- As2SO6 bilayer: ML-r2SCAN+rVV10 (remark: this method failed a lab check) interfacial work of separation 0.315 J m-2
- Nb2S3 bilayer: ML-r2SCAN+rVV10 (remark: this method failed a lab check) interfacial work of separation 0.379 J m-2
- CrSbS4 bilayer: ML-r2SCAN+rVV10 (remark: this method failed a lab check) interfacial work of separation 0.272 J m-2
- TaPd2Te3 bilayer: ML-r2SCAN+rVV10 (remark: this method failed a lab check) interfacial work of separation 0.367 J m-2
- PbBi2Se2S2 bilayer: ML-r2SCAN+rVV10 (remark: this method failed a lab check) interfacial work of separation 0.286 J m-2
- bilayer Hf5P2Te4: ML-r2SCAN+rVV10 (remark: this method failed a lab check) interfacial work of separation 0.379 J m-2
- MoAs2 bilayer: ML-r2SCAN+rVV10 (remark: this method failed a lab check) interfacial work of separation 0.426 J m-2
- ClSe2O5(OH) bilayer: ML-r2SCAN+rVV10 (remark: this method failed a lab check) interfacial work of separation 0.257 J m-2
- Li2WS4 bilayer: ML-r2SCAN+rVV10 (remark: this method failed a lab check) interfacial work of separation 0.179 J m-2
- ZnCl bilayer: ML-r2SCAN+rVV10 (remark: this method failed a lab check) interfacial work of separation 0.199 J m-2
- Ni5Ti2Te4 bilayer: ML-r2SCAN+rVV10 (remark: this method failed a lab check) interfacial work of separation 0.390 J m-2
- GaNH3F3 bilayer: ML-r2SCAN+rVV10 (remark: this method failed a lab check) interfacial work of separation 0.538 J m-2
- Nb2S bilayer: ML-r2SCAN+rVV10 (remark: this method failed a lab check) interfacial work of separation 0.554 J m-2
- Na2Zr(OH)6 bilayer: ML-r2SCAN+rVV10 (remark: this method failed a lab check) interfacial work of separation 0.453 J m-2
- Nb2SiTe4 bilayer: ML-r2SCAN+rVV10 (remark: this method failed a lab check) interfacial work of separation 0.327 J m-2
- bilayer InSiTe3: ML-r2SCAN+rVV10 (remark: this method failed a lab check) interfacial work of separation 0.260 J m-2
- bilayer In2Te5 (space group 15): ML-r2SCAN+rVV10 (remark: this method failed a lab check) interfacial work of separation 0.283 J m-2
- bilayer AgNH3Br: ML-r2SCAN+rVV10 (remark: this method failed a lab check) interfacial work of separation 0.325 J m-2
- FeTe bilayer: ML-r2SCAN+rVV10 (remark: this method failed a lab check) interfacial work of separation 0.324 J m-2
- GaSiSe bilayer: ML-r2SCAN+rVV10 (remark: this method failed a lab check) interfacial work of separation 0.249 J m-2
- Ta2SI6 bilayer: ML-r2SCAN+rVV10 (remark: this method failed a lab check) interfacial work of separation 0.236 J m-2
- VCl2 bilayer: ML-r2SCAN+rVV10 (remark: this method failed a lab check) interfacial work of separation 0.203 J m-2
- CuTe2Cl bilayer: ML-r2SCAN+rVV10 (remark: this method failed a lab check) interfacial work of separation 0.329 J m-2
- LiInAs2Se6 bilayer: ML-r2SCAN+rVV10 (remark: this method failed a lab check) interfacial work of separation 0.258 J m-2